Estimated by a model fitted to DFT

Task: estimate the estimated r²SCAN+rVV10 result for A15 W(110) on rhombohedral double perovskite Ba$_2$BiSbO$_6$(11$\bar{2}$0) (remark: this method failed a lab check: work of separation).
Answer: W$_{sep}$ 2.52 J m⁻²

Q: What does estimated r²SCAN+rVV10 give for rhombohedral Y$_2$C(10$\bar{1}$4) on orthorhombic Pd$_3$S(001)?
A: The W$_{sep}$ is 3.4 J m⁻².

Q: What does estimated r²SCAN+rVV10 give for cubic V$_3$Si(100) on hexagonal Nb$_4$AlC$_3$(0001)?
A: The W$_{sep}$ is 4.38 J m⁻².

Task: estimate the estimated r²SCAN+rVV10 result for tetragonal Ti$_2$N(110) on MgAgAs-type HoAuSn(110) (remark: this method failed a lab check: work of separation).
Answer: W$_{sep}$ 3.07 J m⁻²